Estimates, from a fitted model

For each compound: ML-estimated band gap [eV]; ML-estimated Debye temperature [kelvin]
Ru<sub>3</sub>La(PbO<sub>4</sub>)<sub>3</sub> | 0.53 326
cubic AlCd<sub>2</sub>CuSe<sub>4</sub> (F-43m) | 1.76 216
Sn<sub>0.4</sub>Ge<sub>0.6</sub>P | 0.74 293
Hg<sub>0.95</sub>Ga<sub>0.17</sub>P<sub>0.05</sub>Se<sub>0.83</sub> | 1.06 134
In<sub>0.3</sub>Bi<sub>1.7</sub>Se<sub>3</sub> | 0.56 170
NaAlSnSe4 | 2.33 171
cubic CsK<sub>2</sub>FeBr<sub>6</sub> (Fm-3m) | 1.74 135
LiInMo<sub>3</sub>Br<sub>4</sub>O<sub>18</sub> | 3.15 251